All values below are estimates from a machine-learned model of what the named method would give, not calculations or measurements. Some random noise has been added.

Turning to interstitial H and Sr at a site normally held by W in adjacent positions in the bulk 2H-WS2 lattice, the surrogate HSE06 association energy (energy released on pairing, with all species neutral) amounts to about 1.02 eV.
We consider Sr on the B sublattice with Ba substituting for B as its nearest neighbour in BN (P63/mmc), for which the surrogate HSE06 pair stabilization energy (energy saved by combining two neutral defects into a neutral complex) is 2.4 eV.
In surrogate HSE06, the defect-defect binding energy associated with wurtzite AlN containing the Pt_Al substitutional defect and substitutional Bi on the N site as nearest neighbours (remark: all defects neutral) is about 3.92 eV.
As for the first-neighbour pair formed by a vacancy on the Sc sublattice and Ni on the Sc sublattice in Sc2O3 (Ia-3) (remark: all defects neutral), the binding energy with surrogate HSE06 comes out at about 1.00 eV.
The surrogate HSE06 value of the binding energy for substitutional Sr on the Zn site as a nearest neighbour of a single N interstitial in InGaZnO4 (P2/m) (remark: all defects neutral) is 0.64 eV.
